Machine-learning estimates, not calculations

ML-estimated r2SCAN+rVV10 run on GaAsO4(0001) (P3_121)/AlF3(0001) (R-3c) interface finished: work of separation = 1.18 J/m²
ML-estimated r2SCAN+rVV10 run on Ir(110) (Fm-3m)/W2B(101) (I4/mcm) interface finished: work of separation = 7.32 J/m²
ML-estimated r2SCAN+rVV10 run on MgTiO3(0001) (R-3)/RuP2(010) (Pnnm) interface finished: work of separation = 0.51 J/m²
ML-estimated r2SCAN+rVV10 run on BiOBr(001) (P4/nmm)/WS2(0001) (P6_3/mmc) interface finished: work of separation = 0.27 J/m²
ML-estimated r2SCAN+rVV10 run on P42/mnm RuO2(100) on P21/c NdSe2(100) (remark: this method failed a lab check: work of separation) finished: work of separation = 1.11 J/m²
ML-estimated r2SCAN+rVV10 run on YN(100) (Fm-3m)/NaErS2(10-14) (R-3m) interface finished: work of separation = 0.73 J/m²
ML-estimated r2SCAN+rVV10 run on Rh2P(100) (Fm-3m)/CaSnO3(010) (Pnma) interface (remark: this method failed a lab check: work of separation) finished: work of separation = 2.62 J/m²
ML-estimated r2SCAN+rVV10 run on R-3m Ba2NF(10-14) on Fm-3m NaBr(100) finished: work of separation = 0.54 J/m²
ML-estimated r2SCAN+rVV10 run on SrSb2O6(10-12) (P-31m)/CaTiO3(010) (Pnma) interface finished: work of separation = 1.38 J/m²
ML-estimated r2SCAN+rVV10 run on Ti2AlC(0001) (P6_3/mmc)/BaO2(110) (I4/mmm) interface (remark: this method failed a lab check: work of separation) finished: work of separation = 6.37 J/m²
ML-estimated r2SCAN+rVV10 run on Hf3AlN(001) (Cmcm)/HfTe3(001) (P2_1/m) interface finished: work of separation = 2.02 J/m²
ML-estimated r2SCAN+rVV10 run on Co(100) (Fm-3m)/SrF2(111) (Fm-3m) interface (remark: this method failed a lab check: work of separation) finished: work of separation = 0.39 J/m²
ML-estimated r2SCAN+rVV10 run on Cu3Sn(100) (Pmmn)/InN(10-10) (P6_3mc) interface (remark: this method failed a lab check: work of separation) finished: work of separation = 1.74 J/m²
ML-estimated r2SCAN+rVV10 run on Tb(0001) (P6_3/mmc)/ThS2(001) (Pnma) interface (remark: this method failed a lab check: work of separation) finished: work of separation = 2.38 J/m²
ML-estimated r2SCAN+rVV10 run on PtSn(10-10) (P6_3/mmc)/FeB(210) (Pnma) interface finished: work of separation = 1.88 J/m²
ML-estimated r2SCAN+rVV10 run on CaS(100) (Fm-3m)/LiBr(100) (Fm-3m) interface finished: work of separation = 0.73 J/m²
ML-estimated r2SCAN+rVV10 run on PtGe2(110) (Pnnm)/W(110) (Pm-3n) interface finished: work of separation = 3.7 J/m²
ML-estimated r2SCAN+rVV10 run on Pm-3m CoGa(110) on Fd-3m ScNi2(111) finished: work of separation = 3.95 J/m²
ML-estimated r2SCAN+rVV10 run on I4/mmm WSi2(101) on I4/mmm VNi3(112) finished: work of separation = 4.75 J/m²
ML-estimated r2SCAN+rVV10 run on Bi2GeO5(100) (Cmc2_1)/ZnO(11-20) (P6_3mc) interface finished: work of separation = 2.14 J/m²
ML-estimated r2SCAN+rVV10 run on NbTe4(100) (P4/mcc)/Nb5B6(010) (Cmmm) interface finished: work of separation = 2.84 J/m²
ML-estimated r2SCAN+rVV10 run on TaN(100) (Fm-3m)/AgCl(100) (Fm-3m) interface (remark: this method failed a lab check: work of separation) finished: work of separation = 1.22 J/m²
ML-estimated r2SCAN+rVV10 run on BiTi8O7(010) (Cmmm)/Ti2GaN(0001) (P6_3/mmc) interface finished: work of separation = 3.32 J/m²
ML-estimated r2SCAN+rVV10 run on HfRu(110) (Pm-3m)/Co(110) (Fm-3m) interface finished: work of separation = 3.87 J/m²